Output of a DFT surrogate for known or invented materials:

K2UO2S2 (space group P3c1) by ML-HSE06 hybrid DFT -> predicted band gap 2.49 eV
KCOBr4H (space group P-1) by ML-HSE06 hybrid DFT -> predicted band gap 3.90 eV